The numbers that follow are not calculations or measurements: all are machine-learned estimates of what the specified method would give. Some random noise has been added.

Result for Na at an interstitial site bound to a dopant-vacancy complex of composition As4V in diamond cubic Si (Fd-3m), surrogate HSE06 level, trapping energy (energy released when the neutral cluster binds one more neutral interstitial): 2.2 eV.
Turning to H_i-Na_i in Si-I, the surrogate HSE06 pairing energy (energy cost of separating the pair) for neutral defects amounts to 0.9 eV.
For a system consisting of the Coᵢ–Mg_Ge center in zinc-blende Si₀.₅Ge₀.₅ (an ordered alloy), the surrogate HSE06 pairing energy (neutral pair from neutral constituents, energy cost of separating the pair) is about 2.2 eV.
As for the complex formed when a single Sc interstitial joins the vacancy-dopant cluster In4V in diamond cubic Si (Fd-3m), the interstitial trapping energy (energy before capture minus energy after, neutral charge states throughout) with surrogate HSE06 comes out at about 0.8 eV.
As for Cd on Ge's site next to Te on Ge's site in diamond-cubic Ge (Fd-3m), the pair binding energy for neutral defects (energy released on pairing) with surrogate HSE06 comes out at 2.1 eV.
The surrogate HSE06 data give the total cluster binding energy for a vacant site bordered by two C and two P in substitutional positions in Si (remark: all defects neutral) as about 4.7 eV.
For one N atom in an interstitial position bound to a complex of one vacancy and four Mg on adjoining lattice sites in Ge, the attachment energy (one extra neutral interstitial joining a neutral cluster, positive if bound) at the surrogate HSE06 level of theory is about 5.2 eV.
Property: interstitial detachment energy (cost of moving the added interstitial far from the cluster, all species neutral); system: the Pt_i defect trapped by the dopant-decorated vacancy S4V in Ge; surrogate HSE06 value: 1.72 eV.
In surrogate HSE06, the binding energy (positive if they attract) (between neutral defects) associated with a C–B defect pair (C$_{\mathrm{i}}$–B$_{\mathrm{i}}$) in α-Ge is 3.3 eV.
